According to ML-PBEsol, ZnCo3Si2Os3Ru [Pm] has an estimated energy gap of 0.00 eV.

At the ML-r²SCAN+rVV10 level, the palladium vanadium telluride Pd3VTe8 [C2/m] shows a compression modulus of 51.1 GPa.

At the ML-r2SCAN level, amorphous Ti64As36 oxynitride with 18% N (remark: a learned potential made the glass) shows a formation energy per atom of -2.17 eV per atom.

At the ML-r²SCAN+rVV10 level, the aluminum indium gallium antimonide Al3In3Ga2Sb8 [R3] shows an average LTC at 300 K excluding isotope scattering, from r2SCAN Boltzmann transport calculations of 12.6 W/(m K).